## (02-21)-oriented Fe<sub>3</sub>Hf<sub>2</sub>Ni surface (R-3m)
an ML model of the study of adsorption in HSE06 (starting from r²SCAN's structures) results
DFT-HSE06 adsorption energy of atomic oxygen: -2.79 eV

## (0001)-oriented Ga<sub>2</sub>HgTe<sub>2</sub> surface (R-3m)
an ML model of the study of adsorption in HSE06 (starting from r²SCAN's structures) results
DFT-HSE06 adsorption energy of atomic hydrogen: 1.35 eV

## RhIn2 (Fm-3m), (111) surface
ML-RPBE results
H adsorption energy (RPBE): -0.11 eV

## (211)-oriented CdLa<sub>5</sub>Si<sub>2</sub> surface (I4/mcm)
an ML model of the study of adsorption in HSE06 (starting from r²SCAN+rVV10's structures) results
DFT-HSE06 adsorption energy of atomic sulfur: -3.75 eV

## (100)-oriented Ag<sub>5</sub>Au<sub>4</sub>Ca<sub>2</sub> surface (P2/m)
ML-RPBE results
H adsorption energy (RPBE): 0.05 eV

## ZrZnMg2 (P4/mmm), (111) surface
an ML model of the study of adsorption in HSE06 (starting from r²SCAN's structures) results
DFT-HSE06 adsorption energy of atomic hydrogen: -0.96 eV

## (211)-oriented Ag<sub>2</sub>SnY<sub>2</sub> surface (P4/mbm)
ML-RPBE results
H adsorption energy (RPBE): -0.60 eV

## (001)-oriented Ba<sub>3</sub>O<sub>11</sub>RuSn<sub>2</sub>Ti surface (C2/m)
an ML model of the study of adsorption in HSE06+D4 (starting from r²SCAN's structures) results
F adsorption energy (HSE06+D4): -0.30 eV

## (010)-oriented GeNbNi<sub>2</sub> surface (Pmc2<sub>1</sub>)
ML-RPBE results
ΔE_CO* (RPBE): -1.56 eV

## (11-26)-oriented Ho<sub>2</sub>Ir<sub>3</sub>Nd<sub>2</sub> surface (R-3m)
ML-RPBE results
H adsorption energy (RPBE): -0.67 eV

## W2Zr2N3 (C2/m), (31-1) surface
an ML model of the study of adsorption in HSE06 (starting from r²SCAN's structures) results
DFT-HSE06 adsorption energy of atomic chlorine: -2.07 eV

## Nb2IrCa3 (P63/mmc), (10-10) surface
ML-RPBE results
C adsorption energy (RPBE): 1.96 eV

## (015)-oriented Cu<sub>2</sub>LaSb<sub>2</sub>Sn<sub>2</sub>U surface (Pmm2)
ML-RPBE results
H adsorption energy (RPBE): -0.24 eV

## (110)-oriented GeRu<sub>2</sub>Zn surface (Fm-3m)
ML-RPBE results
N adsorption energy (RPBE): -0.31 eV

## Mn2MoBC2 (Cmcm), (010) surface
an ML model of the study of adsorption in HSE06+D4 (starting from r²SCAN's structures) results
H adsorption energy (HSE06+D4): -0.22 eV

## (010)-oriented CaGeO<sub>3</sub> surface (P-1)
an ML model of the study of adsorption in HSE06 (starting from r²SCAN's structures) results
adsorption energy E<sub>ads</sub> of OH calculated with the HSE06 hybrid functional: 1.84 eV